README: all listed values are machine-learned estimates of what the stated method would give and should not be cited as calculations or measurements. Some random noise has been added.

Using surrogate r2SCAN, we find that the segregation energy per atom (most stable interface position minus a position inside the semiconductor) for the Bi_Ge substitutional defect at an interface site in the IrGe/Ge(110) stack (remark: an idealized interface) is -1.8 eV.
At the surrogate r2SCAN level, the segregation energy for the Sb_Si substitutional defect at the SiGe(100) face beneath a layer of Rh2Si (Co2Si type) (remark: an idealized interface) is -1.0 eV.
Here the interfacial segregation energy (energy at the preferred interface site, taking the semiconductor interior as zero) for a single sulfur atom replacing Ge at the amorphous Ga2O3/Ge(100) interface (remark: an idealized interface; a learned potential made the glass) is given by surrogate r2SCAN as about -1.38 eV.
Density functional theory with surrogate r2SCAN puts the segregation energy per atom (most stable interface position minus a position inside the semiconductor) for a single zirconium interstitial at the boundary between Ge(111) and a film of GdSi2 (remark: an idealized interface) at about -2.68 eV.
Note that the surrogate r2SCAN segregation energy for one oxygen atom in an interstitial position at the plane of contact between W and Si(110) (remark: an idealized interface) is about -0.7 eV.
Next is ScRu on Si(111) with the Al_i defect at the interface (remark: an idealized interface), where surrogate r2SCAN puts the energy of segregation (dopant at the optimal interface site minus dopant in the semiconductor) at about -2.57 eV.
In this work, the segregation energy per atom (most stable interface position minus a position inside the semiconductor) for one copper atom in an interstitial position in the interfacial region of CaGe2/Si(111) (remark: an idealized interface) at the surrogate r2SCAN level is -0.7 eV.
Surrogate r2SCAN predicts the best-site segregation energy for the tungsten interstitial at the plane of contact between Pd2Si and SiGe(110) (remark: an idealized interface) to be -2.5 eV.
